Estimates, from a fitted model

# ML-estimated band gap [eV]; ML-estimated Debye temperature [kelvin]; ML-estimated enthalpy of formation [eV/atom]; ML-estimated room-temperature thermal conductivity [W/(m K)]; ML-estimated atomic volume [Å³ per atom]
Rb3Dy3MnS2Se6, 1.85 187 -1.76 0.94 29.0
Ge0.97Mo0.03O2, 4.37 524 -1.95 22.8 11.46
Pt0.06Sn0.94O2, 3.55 532 -1.90 49.5 11.80
Cu2CdGeS1.05Se2.95 (Pmn2_1, #31), 1.53 242 -0.43 1.47 22.1
Cs0.08Rb3.92MgGe2Se6, 2.36 164 -1.13 0.53 31.9
CuNb2Tl3S12, 1.23 196 -0.56 0.99 23.6
In0.1Ga0.9P, 2.24 420 -0.50 23.9 20.8
NaScV6W2O23, 2.56 371 -2.43 2.12 14.66
Nd4(SiS4)3, 3.01 294 -1.70 1.09 22.5
Cs2MgSn3S8, 2.61 191 -0.97 0.77 29.1
LiFeRuO4, 0.86 477 -1.64 4.46 10.46
FeNiO2 (R-3m, #166), 2.31 480 -1.36 13.2 10.02
CsFeO2 (Pbca, #61), 3.06 276 -1.78 2.93 18.64
Ce0.97Pr0.03IO, 2.85 199 -3.02 2.11 25.7
AuP0.3As0.7O4, 2.67 210 -1.03 5.4 14.80
Na3Al3Si7Se20, 3.07 212 -0.84 0.89 25.5
NiSF (P2_13, #198), 2.03 409 -1.25 5.5 13.41
K2NaI3, 5.61 138 -1.62 1.10 40.2
NaAlSeO5, 5.34 529 -1.99 3.83 11.51
Cs2WO0.55Cl5.45, 1.25 140 -1.76 0.64 29.8
Zn2.95Cd0.05N2, 1.30 429 -0.09 6.3 11.72
CdInGaSe2S2, 2.57 221 -0.77 1.79 25.5
MgCl0.8Br0.2F (P4/nmm, #129), 7.83 387 -2.99 3.58 16.85
Cd4Nb2I3, 1.25 150 -0.38 0.94 26.6
Ni0.08P0.92 (Cmce, #64), 0.69 435 -0.17 6.5 17.96
Zn3Te2MoO10, 3.95 292 -1.62 1.32 14.37
LaYS3, 2.29 299 -2.42 1.55 23.9
MgZr0.2Ge0.8N2, 3.81 615 -0.90 7.3 12.19
Mg0.04Cd0.96Se, 1.87 182 -0.75 4.41 27.9
Te0.01Se0.99, 1.86 152 0.03 1.24 27.5
Ga0.95In1.05Se3 (P61), 2.17 203 -0.73 0.95 26.7
CaLa2Hf3O10, 5.28 455 -3.82 1.89 13.76